According to ML-HSE06+SOC, the CdTe$_{0.625}$S$_{0.375}$/Hg$_{0.1875}$Cd$_{0.8125}$Se$_{0.25}$Te$_{0.75}$ heterojunction, (001) orientation, at the in-plane lattice constant of CdSe$_{0.125}$Te$_{0.875}$ (remark: this method failed a lab check) has an electron barrier from the first layer into the second of -0.1 eV.